Approximate values from a learned model for possibly hypothetical materials

With ML-r²SCAN with HSE06 band edges, we obtain for TiRh3 on 3C-SiC(001) (remark: this method failed a lab check) an electron barrier of 0.7 eV.
With ML-DFT (r2SCAN), we obtain for the (0 0 1) facet of Sr3ZnGa (space group P21/m) a work function of 2.5 eV.
Calculations on Sr2Sn3O8 (space group P63mc) with ML-DFT (r2SCAN) yield a shear modulus of 32 GPa.
Calculations on Ba2AuPt (space group Cmcm) with ML-DFT (r2SCAN) yield a plasma frequency of 3.6 eV.
Calculations on CuGa3O6 (space group R3) (temperature: 300) with ML-DFT (r2SCAN) yield a mean lattice thermal conductivity with one isotope of each element at 300 K by the Boltzmann equation in r2SCAN of 12 W/(m K).
With ML-BEEF-vdW, on RPBE's structures, we obtain for the (001) surface of KPuV2O8 (space group C2/m) an adsorption energy of H by BEEF-vdW of -0.6 eV.
With ML-DFT (r2SCAN), we obtain for a neutral vacancy on the B sublattice in V5Pb3B (space group P63/mcm) (B-rich regime) a formation energy of 1.1 eV.
With ML-hybrid DFT (HSE06), we obtain for a substitutional Mg impurity at the La site in LaTa3O9 (space group Pnma) (remark: further charges may be stable) a transition level above valence band (+1/0) of 0.5 eV.
With ML-GW (G0W0 from HSE06), we obtain for Sb2O3 (space group R-3) a predicted band gap of 4.7 eV.
Calculations on the AlxGa1−xAs (x = 0.625)–InxAl1−xAs (x = 0.125) heterointerface grown on InP(001) with ML-HSE06 + SOC (remark: this method failed a lab check) yield an electron barrier from the first layer into the second of 0.0 eV.
Calculations on the AlSb–CdS1−xTex (x = 0.25) heterointerface grown on Al0.5625Ga0.4375Sb(001) with ML-HSE06 + SOC (remark: this method failed a lab check) yield an electron barrier from the first layer into the second of -1.2 eV.
With ML-r²SCAN with HSE06 band edges, we obtain for Sc on P's site in RhSbP (space group P21/c) (remark: further charges may be stable) a transition level above valence band (+1/0) of 0.1 eV.